A fitted model's guesses for real and hypothetical materials

F-43m TbNiSb(110) on F-43m InP(110); ML-r2SCAN+rVV10 with HSE06 band edges (remark: 4f levels left out); valence band offset Ev(film) − Ev(substrate) 0.98 eV